Compound	Functional	Remark	W_sep [J m⁻²]
fcc Pt(110) on a tetragonal Ga2AsP(100) [zincblende (110)] substrate	ML-r2SCAN+rVV10	this method failed a lab check	3.24
Pnma Pd3B(001) on Fm-3m BaO(100)	ML-r2SCAN+rVV10	this method failed a lab check	1.19
cubic ScAl3(100) on a hexagonal Y5Ge3(10-10) substrate, lattice match 2	ML-r2SCAN+rVV10	this method failed a lab check	2.41
tetragonal HgI2(001) on a chalcopyrite AgInTe2(110) substrate	ML-r2SCAN+rVV10	this method failed a lab check	0.18
cubic CdTe(110) on an orthorhombic CaZrO3(001) substrate	ML-r2SCAN+rVV10	this method failed a lab check	0.59
orthorhombic Ag3Sn(100) on a CaFe2O4-type SrY2O4(100) substrate	ML-r2SCAN+rVV10	this method failed a lab check	0.73
P21/m PbTi3O7(100) on I-42d CuGaSe2(101)	ML-r2SCAN+rVV10	this method failed a lab check	0.58
trigonal Sc2C(0001) on a spinel MgIn2S4(100) substrate	ML-r2SCAN+rVV10	this method failed a lab check	3.05
B1 NaI(110) on a cubic YIr2(110) substrate, lattice match 3	ML-r2SCAN+rVV10	this method failed a lab check	1.16
trigonal Ge2Sb2Te5(0001) on an orthorhombic Ge2ON2(110) substrate	ML-r2SCAN+rVV10	this method failed a lab check	0.53
CsCl-type TbZn(100) on an orthorhombic MgGeN2(010) substrate	ML-r2SCAN+rVV10	this method failed a lab check	2.86
rhombohedral IrF3(01-12) on an orthorhombic GeAsSe(001) substrate	ML-r2SCAN+rVV10	this method failed a lab check	0.82